# ML estimates for materials that may not exist (not first-principles results)

ZrCr2 deposited on 4H-SiC (000-1); ML-r2SCAN with HSE06 band edges (remark: this method failed a lab check); electron barrier 1.66 eV
Ce3 Li1 Na2 Se6 (#12); ML-DFT-r2SCAN; mean electron effective mass 9.1 electron masses